- P4₂/mnm SnO₂(100) grown on P3̄m1 Sm₂O₂S(011̄1): ML-r2SCAN+rVV10 (remark: this method failed a lab check) ideal work of separation 1.02 J m⁻²
- Sr₂FeTa₂O₈ [C2/c, No. 15]: ML-r2SCAN+U shear modulus 46.7 GPa
- Sr₈TaNb₁₅O₄₈ [P1, No. 1]: ML-r2SCAN estimated VBM–CBM gap 2.96 eV
- Li₃P₆Os₄Ru₂ (101̄1) surface [P6/mmm, No. 191]: ML-r2SCAN γ_surf 1.44 J m⁻²
- amorphous Si13Ge11Se76: ML-r2SCAN+rVV10 (remark: a learned potential made the glass) Young's modulus 12.2 GPa
- film of VB₂ on GaP(110): ML-r2SCAN specific interface energy γ_i 1.53 J m⁻²
- Rb₄Ti₅Te₃O₂₄ [P1, No. 1]: ML-r2SCAN E_form -2.05 eV per atom
- HgNi₆O₇ [P3̄m1, No. 164]: ML-r2SCAN estimated VBM–CBM gap 0.62 eV
- ZrRuSi [Pnma, No. 62], Ru–Si antisite pair, charge: 0: ML-r2SCAN close anti-site pair energy 2.79 eV
- Ca2TaMoO6 [P21/c], Ta and Ca on each other's sites, charge: 0: ML-r2SCAN close anti-site pair energy 3.18 eV
- film of Co₂Si on Si(110), with segregated In: ML-r2SCAN with HSE06 band edges (remark: this method failed a lab check) barrier height Φ_Bn 0.50 eV
- MgCu2 on ZnO(10-10): ML-r2SCAN with HSE06 band edges (remark: this method failed a lab check) barrier height Φ_Bn -0.06 eV